Output of a DFT surrogate for real and hypothetical materials (not calculations)

formula & symmetry & theory & imaginary dielectric function ε2(633 nm) \\
\hline
Ni2IrZnB & P4/mmm, tetragonal & ML-r2SCAN & 23.3 \\
Y2Mg9Nb33Zn8 & R-3m & ML-r2SCAN & 24.9 \\
InPd5Ga2 & Immm, orthorhombic & ML-r2SCAN & 19.2 \\
CaLi2Ge2N & C2/m & ML-r2SCAN & 8.5 \\
Al5Zn5Ga2Pt & I-42m, tetragonal & ML-r2SCAN & 30.2 \\
Sn3Zn3Ga2 & C2/m, monoclinic & ML-r2SCAN & 29.0 \\
Pd2YTi3Zn4 & P-4m2, tetragonal & ML-r2SCAN & 20.8 \\
BaSrCu2Ge2 & P-3m1, trigonal & ML-r2SCAN & 10.3 \\